Q: What does ML-r²SCAN give for SmCr9I4 (space group I4/mcm)?
A: The Im ε_inter at ħω = 0.5 eV is 12.8.

Q: What does ML-r²SCAN give for Zr₄La₂CN (space group P3̄m1)?
A: The Im ε_inter at ħω = 0.5 eV is 64.